- Si$_{3}$Ge(110) [diamond structure (100)] on a KI(100) substrate, lattice match 2: ML-r2SCAN+rVV10 with HSE06 band edges valence band offset E$_{v}$(film) − E$_{v}$(substrate) 1.92 eV
- Pm-3m CsAu(110) on P-4m2 AlInAs2(001) [zincblende (100)]: ML-r2SCAN+rVV10 with HSE06 band edges valence band offset E$_{v}$(film) − E$_{v}$(substrate) -0.19 eV
- Fm-3m NaI(110) on P21 HfZrO4(10-2) [ferroelectric hafnia (210)]: ML-r2SCAN+rVV10 with HSE06 band edges valence band offset E$_{v}$(film) − E$_{v}$(substrate) 1.50 eV
- Ag$_{2}$SO$_{4}$(001) on a hexagonal MoS$_{2}$(0001) substrate: ML-r2SCAN+rVV10 with HSE06 band edges valence band offset E$_{v}$(film) − E$_{v}$(substrate) -0.84 eV
- Ca$_{2}$SiO$_{4}$(100) on a Si(111) substrate: ML-r2SCAN+rVV10 with HSE06 band edges valence band offset E$_{v}$(film) − E$_{v}$(substrate) -3.00 eV
- P2/c Lu2WO6(001) on F-43m CdTe(110): ML-r2SCAN+rVV10 with HSE06 band edges valence band offset E$_{v}$(film) − E$_{v}$(substrate) -2.85 eV
- CaS(100) on an AlF$_{3}$(11-20) substrate: ML-r2SCAN+rVV10 with HSE06 band edges valence band offset E$_{v}$(film) − E$_{v}$(substrate) 6.37 eV
- SrO(100) on an Ag$_{3}$PO$_{4}$(110) substrate: ML-r2SCAN+rVV10 with HSE06 band edges valence band offset E$_{v}$(film) − E$_{v}$(substrate) 0.04 eV
- CaZnF$_{4}$(001) on an Y$_{3}$TaO$_{7}$(010) substrate: ML-r2SCAN+rVV10 with HSE06 band edges valence band offset E$_{v}$(film) − E$_{v}$(substrate) -3.41 eV
- Zn$_{2}$PN$_{3}$(100) on an AgInO$_{2}$(01-12) substrate: ML-r2SCAN+rVV10 with HSE06 band edges valence band offset E$_{v}$(film) − E$_{v}$(substrate) 0.15 eV
- cubic CaS(100) deposited on cubic Rb2PtCl6(100), coincidence cell 2: ML-r2SCAN+rVV10 with HSE06 band edges valence band offset E$_{v}$(film) − E$_{v}$(substrate) 1.61 eV
- Sr$_{4}$As$_{2}$O(101) on a NiCl$_{2}$(0001) substrate: ML-r2SCAN+rVV10 with HSE06 band edges valence band offset E$_{v}$(film) − E$_{v}$(substrate) 2.72 eV